| formula | theory | valence offset (film less substrate) [eV] |
|---|---|---|
| Fm-3m Xe(110) on Ia-3 Y2O3(110) | ML-r2SCAN+rVV10 with HSE06 band edges | -2.2 |
| I41/amd Mg2NF(101) on Fm-3m K2O(110) | ML-r2SCAN+rVV10 with HSE06 band edges | 0.4 |